Values estimated by a neural network for real and hypothetical materials

ML-r2SCAN+rVV10 with HSE06 band edges run on C2/c SrSiO3 (10-1)/P3121 B2O3 (01-11) heterointerface finished: VBO (SrSiO3 relative to B2O3) = 0.5 eV
ML-r2SCAN+rVV10 with HSE06 band edges run on F-43m GaAs (111)B/Fm-3m Tl2PtCl6 (111) heterointerface finished: VBO (GaAs relative to Tl2PtCl6) = 2.2 eV
ML-r2SCAN+rVV10 with HSE06 band edges run on I4/mmm K2HgO2 (001)/P-3m1 CaZn2As2 (10-11) heterointerface finished: VBO (K2HgO2 relative to CaZn2As2) = -2.8 eV
ML-r2SCAN+rVV10 with HSE06 band edges run on F-43m CdSe (110)/Fm-3m PbS (100) heterointerface finished: VBO (CdSe relative to PbS) = -0.8 eV
ML-r2SCAN+rVV10 with HSE06 band edges run on I4/mmm Sr2ZnN2 (001)/P4/nmm LaOF (100) heterointerface finished: VBO (Sr2ZnN2 relative to LaOF) = 2.9 eV
ML-r2SCAN+rVV10 with HSE06 band edges run on P63mc PbI2(0001) [4H polytype] on P213 RuGe(100) finished: VBO (PbI2 relative to RuGe) = -2.0 eV
ML-r2SCAN+rVV10 with HSE06 band edges run on R-3m TlErS2(0001) on C2/c BiO2(11-1) (remark: 4f levels left out) finished: VBO (TlErS2 relative to BiO2) = 2.3 eV
ML-r2SCAN+rVV10 with HSE06 band edges run on F-43m GaSb(100) on P4mm PbTiO3(100) finished: VBO (GaSb relative to PbTiO3) = 2.6 eV
ML-r2SCAN+rVV10 with HSE06 band edges run on Pmc21 AlInN2 (100) [wurtzite (11-20)]/Pnma Cd2GeAs4 (100) heterointerface finished: VBO (AlInN2 relative to Cd2GeAs4) = -1.5 eV
ML-r2SCAN+rVV10 with HSE06 band edges run on Pnma LaYO3 (100)/P42/nmc HfO2 (100) heterointerface finished: VBO (LaYO3 relative to HfO2) = 0.1 eV
ML-r2SCAN+rVV10 with HSE06 band edges run on Fm-3m RaF2 (111)/P63/m Ba4Ta2O9 (0001) heterointerface finished: VBO (RaF2 relative to Ba4Ta2O9) = -3.6 eV
ML-r2SCAN+rVV10 with HSE06 band edges run on I4/mmm Sr2TiO4 (001)/Fm-3m Rb2SnCl6 (110) heterointerface finished: VBO (Sr2TiO4 relative to Rb2SnCl6) = 2.8 eV